Please note that all values here are machine-learned estimates of the indicated method's results, not actual calculations or measurements. Some random noise has been added.

At the surrogate r2SCAN level, the work of separation after relaxation for the Ni(111)/Ta-ended ε-TaN-type TaN(0001) stack with 2.9 atoms of Cl per square nanometre between the layers (remark: not checked against measurements) is 2.7 J/m².
Within surrogate r2SCAN, the film-substrate work of separation (including relaxation, with the impurity remaining on the surface where it is more stable) for the Bi(0001)/MgB-ended MgB2(10-14) (aluminium diboride structure) stack with 3.9e14 O atoms per square centimetre between the layers (remark: not checked against measurements) comes to about 0.7 J/m².
With surrogate r2SCAN+rVV10, the impurity-modified work of separation for Pt(111) in contact with Ti-ended 211 MAX-type Ti2AlC(0001) across an interface containing S at 12.4 atoms per nm² (remark: this method has passed no lab check, and failed one on pairs that react) is 1.19 J/m².
The surrogate r2SCAN+rVV10 result for the relaxed work of separation of the interface between Pd(001) and tugarinovite-type MoO2(100) containing C at a coverage of 0.70 ML (remark: this method has passed no lab check, and failed one on pairs that react) is 0.8 J/m².
Note on Ag(111) on N-ended ε-Fe2N-type Ta2N(11-21) with 7.8 atoms of B per square nanometre between them (remark: this method has passed no lab check, and failed one on pairs that react): film-substrate work of separation (including relaxation, with the impurity remaining on the surface where it is more stable) with surrogate r2SCAN+rVV10 is 1.4 J/m2.
Next is the Ni(111)/ZnAl2O4(001) (spinel structure) stack with 6.2e14 atoms/cm² of O between the layers (remark: this method failed a lab check: a work of adhesion's change between two substrates), where surrogate r2SCAN+rVV10 puts the impurity-modified work of separation at 1.13 J/m2.
Q: What is the surrogate r2SCAN work of adhesion (energy per area to part the interface into relaxed surfaces, leaving the impurity where the energy is lower) for Os(0001) on fluorite-type PbF2(110) with 3/4 ML of O where the two meet (remark: not checked against measurements)? A: about 0.3 J/m².
The surrogate r2SCAN+rVV10 interfacial work of separation for Au(001) in contact with HfSiO4(100) (zircon structure) across an interface containing B impurities at 8.9e14 cm⁻² (remark: this method failed a lab check: a work of adhesion's change between two substrates) is 1.3 J/m2.
